formula; symmetry; case; method; remark; result
Hf₂Si/InAlAs₂(110) contact; -; -; ML-r²SCAN; -; interface energy per unit area 0.86 J m-2
non-crystalline Nb–C–H (57 at.% Nb, 16 at.% C and 27 at.% H, mass density 2.160 g cm⁻³); -; -; ML-r²SCAN; a learned potential made the glass; static relative permittivity 16.2
cesium cadmium bromide (CsCdBr₃); P6₃/mmc, No. 194; calcium replacing cesium, growth conditions most conducive to defect formation; ML-r2SCAN+rVV10 with HSE06 band edges; further charges may be stable; defect formation energy with EF halfway between the VBM and CBM 1.07 eV
lithium tin molybdenum selenide (LiSnMo₆Se₈); P1, No. 1; neutral selenium vacancy, Se-rich conditions; ML-r²SCAN; -; formation enthalpy 2.69 eV
Tl₆Ti₂O₆S; C2/m, No. 12; -; ML-r²SCAN; without LO-TO splitting; highest-frequency Γ mode without LO–TO splitting 781 cm^-1
In₀.₂₅Ga₀.₇₅Sb/InAs₀.₇₅P₀.₂₅ interface on a (001) InP substrate; -; -; ML-HSE06+SOC; this method failed a lab check; valence band step from InAs₀.₇₅P₀.₂₅ to In₀.₂₅Ga₀.₇₅Sb 0.94 eV
strontium magnesium silicide (SrMgSi₂); Pnma, No. 62; -; ML-r²SCAN; -; heat of formation -0.39 eV/atom
cubic CdSe(110) contacted by hexagonal Hf(0001); -; -; ML-r2SCAN+rVV10 with HSE06 band edges; this method failed a lab check; electron Schottky barrier -0.43 eV
C₄H₅LiS₂; C2/c, No. 15; -; ML-r2SCAN and r2SCAN+rVV10; -; ε(0) 4.13
V4Pd3Au; R-3m; (10-11) surface; ML-r²SCAN; -; electron work function 4.18 eV
gadolinium samarium aluminum oxide (GdSmAl₂O₆); Cm, No. 8; -; ML-HSE; 4f levels left out; estimated band gap 6.34 eV
Cd₄Ga₆Cu₂Te₉O₃; Cm, No. 8; -; ML-r2SCAN and r2SCAN+rVV10; -; ε(0) 13.2